crystal  symmetry  method  optical index n
nickel(II) metaphosphate  Pnma  ML-r2SCANh, of the electrons alone, at long wavelengths  1.67
Cs4SrTlBiCl12  P-4m2  ML-HSE  1.76
CuHfF₆  P1̄  ML-r2SCAN and HSE06  1.480
KBaYGe₂Te₆  P1  ML-r2SCAN and r2SCAN+rVV10  2.76